Machine-learning estimates, not calculations

OsP2(101) [Pnnm] covered by Cu2CdSiTe4(001) [I-42m]
functional: surrogate r²SCAN+rVV10
separation work: 1.2 J/m²

MgAl2O4(110) [Fd-3m] covered by Na2PtO2(001) [Immm]
functional: surrogate r²SCAN+rVV10
separation work: 1.32 J/m²

C-ended tungsten carbide-type WC(0001) covered by Y(0001)
functional: surrogate r²SCAN+rVV10
remark: this method has passed no lab check, and failed one on pairs that react
ideal work of separation (W_sep): 6.24 J/m²

IrO2(101) [P42/mnm] covered by CaAg(010) [Cmcm]
functional: surrogate r²SCAN+rVV10
separation work: 2.54 J/m²